Estimates for ideal, clean interfaces

## YB₆(110) [Pm3̄m] grown on Nd₂O₂Te(103) [I4/mmm]
surrogate r²SCAN+rVV10 results
remark: this method failed a lab check: work of separation
work of interfacial separation: 1.43 J m⁻²

## HfSi(110) [Pnma] grown on Na₂S₅(011) [Pnma]
surrogate r²SCAN+rVV10 results
remark: this method failed a lab check: work of separation
work of interfacial separation: 1.82 J m⁻²